Surrogate-model predictions

## monoclinic ZrO2 (P21/c), interstitial C next to interstitial O
estimated HSE06 hybrid DFT results
Eb (energy released on pairing) for C(i)⁰ + O(i)²⁻ -> (C(i)-O(i))²⁻: 0.6 eV

## alpha-quartz GeO2 (P3121), Ta on Ge's site next to interstitial Cr
ML-HSE06 hybrid DFT results
Eb (energy released on pairing) for Fermi level at the host's own trapped hole's level: -1.13 eV

## C (Fd-3m), S on C's site next to interstitial Li
ML-predicted HSE06 hybrid DFT results
Eb (energy released on pairing) for S(C)⁰ + Li(i)⁺ -> (S(C)-Li(i))⁺: 1.78 eV

## NTa (P-6m2), vacancy-mediated Ni diffusion on the N sublattice, WC-type
ML-r2SCAN meta-GGA results
migration barrier: 4.8 eV

## theta-Al2O3, Co interstitial paired with substitutional N on the O site
ML-HSE06 hybrid DFT results
Eb (energy released on pairing) for N(O)⁰ + Co(i)²⁺ -> (N(O)-Co(i))²⁺: 0.55 eV

## zircon-type HfO4Si, substitutional Sc on the Si site paired with substitutional Ga on the O site
estimated HSE06 hybrid DFT results
Eb (energy released on pairing) for neutral pair from neutral constituents: 3.83 eV

## CaF2 (Fm-3m), Sb migration by the interstitial mechanism, fluorite-type, charge +5
surrogate HSE06 hybrid DFT results
migration barrier: 2.92 eV

## wurtzite AlN (P6_3mc), N vacancy paired with substitutional P on the Al site
ML-estimated HSE06 hybrid DFT results
Eb (energy released on pairing) for EF at the VBM: -2.48 eV